Surrogate-model predictions for possibly hypothetical materials (not calculations)

1. cubic potassium magnesium fluoride (110)/tetragonal Cu2HgSiTe4(103) heterojunction: ML-r2SCAN+rVV10 with HSE06 band edges Ev(KMgF3) - Ev(Cu2HgSiTe4) -5.91 eV